Surrogate-model predictions

ML-r²SCAN+rVV10 run on RuB2(110)/Mo(111) stack finished: interface separation energy = 4.2 J m⁻²